ML estimates:

1. Al4RhCoY2 (Amm2): ML-DFT-r2SCAN elastic modulus c33 136 GPa
2. BiLa3Rb4Te6O2 (C2/c): ML-r2SCAN+rVV10 widest gap in the phonon density of states 112 1/cm